monoclinic HAsO3 (#14) by ML-r²SCAN+rVV10 -> electron effective mass m* 0.53 mₑ
hexagonal Sc5FeGa3 (10-10) surface (#193) by ML-RPBE -> OH adsorption energy (RPBE) -2.34 eV
tetragonal Sr2CoGe2O7 (201) surface (#113) by ML-r2SCAN -> γ_surf 0.91 J/m^2
double perovskite Rb2NaInF6 by ML-DD-r²SCANH -> predicted bandgap energy 11.26 eV